Within ML-r2SCAN+rVV10, Bi<sub>2</sub>Te<sub>3</sub>(0001) on Ag<sub>3</sub>AsS<sub>4</sub>(010) (remark: this method failed a lab check) is found to have a work of separation of 0.3 J/m².
PbF<sub>2</sub>(111) on MgPSe<sub>3</sub>(0001) was studied in ML-r2SCAN+rVV10 (remark: this method failed a lab check), where its work of separation equals 0.3 J/m².
Fm-3m Al(111) on P21 HfZrO4(001) [ferroelectric hafnia (100)] was studied in ML-r2SCAN+rVV10 (remark: this method failed a lab check), where its work of separation equals 1.3 J/m².
cubic C(100) on AlGaN<sub>2</sub>(010) [wurtzite (10-10)], coincidence cell 2 was studied in ML-r2SCAN+rVV10 (remark: this method failed a lab check), where its work of separation equals 3.7 J/m².
rhombohedral InSe(0001) on Ti<sub>3</sub>Ge(110) was studied in ML-r2SCAN+rVV10 (remark: this method failed a lab check), where its work of separation equals 1.8 J/m².
Within ML-r2SCAN+rVV10, Pd<sub>4</sub>S(001) on BAs(111)B, coincidence cell 2 (remark: this method failed a lab check) is found to have a work of separation of 3.1 J/m².
Pnma GeSe(100) on I41/amd YPO4(100) was studied in ML-r2SCAN+rVV10 (remark: this method failed a lab check), where its work of separation equals 0.4 J/m².
F-43m CdSe(110) on I4/mmm SrO2(001) was studied in ML-r2SCAN+rVV10 (remark: this method failed a lab check), where its work of separation equals 0.3 J/m².
IrAs<sub>3</sub>(100) on Ca(100) was studied in ML-r2SCAN+rVV10 (remark: this method failed a lab check), where its work of separation equals 2.8 J/m².
Within ML-r2SCAN+rVV10, hexagonal CuAlO<sub>2</sub>(11-20) on AlAs(110) (remark: this method failed a lab check) is found to have a work of separation of 1.0 J/m².
In(101) on YGa<sub>2</sub>(0001), coincidence cell 3 was studied in ML-r2SCAN+rVV10 (remark: this method failed a lab check), where its work of separation equals 2.2 J/m².
Nb(110) on PbO(100) was studied in ML-r2SCAN+rVV10 (remark: this method failed a lab check), where its work of separation equals 1.0 J/m².
F-43m AlAs(110) on Pnma Bi2S3(100) was studied in ML-r2SCAN+rVV10 (remark: this method failed a lab check), where its work of separation equals 0.5 J/m².
WB(001) on Nd<sub>2</sub>O<sub>2</sub>Se(0001) was studied in ML-r2SCAN+rVV10 (remark: this method failed a lab check), where its work of separation equals 1.6 J/m².
Within ML-r2SCAN+rVV10, SiC(110) (F-43m) on Ag(100) (remark: this method failed a lab check) is found to have a work of separation of 2.0 J/m².
Pm-3m TiRu(110) on R-3m KErS2(0001) was studied in ML-r2SCAN+rVV10 (remark: this method failed a lab check), where its work of separation equals 0.4 J/m².
MgAg(110) on PbF<sub>2</sub>(110) was studied in ML-r2SCAN+rVV10 (remark: this method failed a lab check), where its work of separation equals 1.1 J/m².
Within ML-r2SCAN+rVV10, MgO(100) on Sr<sub>2</sub>PdO<sub>3</sub>(001) (remark: this method failed a lab check) is found to have a work of separation of 0.7 J/m².
Within ML-r2SCAN+rVV10, NbSb<sub>2</sub>(20-1) on BaNb<sub>2</sub>O<sub>6</sub>(010) (remark: this method failed a lab check) is found to have a work of separation of 0.6 J/m².
BaTe(100) on NaCl(100) was studied in ML-r2SCAN+rVV10 (remark: this method failed a lab check), where its work of separation equals 0.4 J/m².
La<sub>2</sub>O<sub>2</sub>Te(101) on HfPdSn(110) was studied in ML-r2SCAN+rVV10 (remark: this method failed a lab check), where its work of separation equals 1.2 J/m².
Within ML-r2SCAN+rVV10, Ba<sub>2</sub>ZrO<sub>4</sub>(001) on InSe(0001) (P6<sub>3</sub>/mmc) (remark: this method failed a lab check) is found to have a work of separation of 0.3 J/m².
Within ML-r2SCAN+rVV10, I41/amd Sn(101) on P-6m2 MoC(11-20) (remark: this method failed a lab check) is found to have a work of separation of 2.6 J/m².
hexagonal NbN(10-10) on Sn<sub>2</sub>S<sub>3</sub>(101) was studied in ML-r2SCAN+rVV10 (remark: this method failed a lab check), where its work of separation equals 0.4 J/m².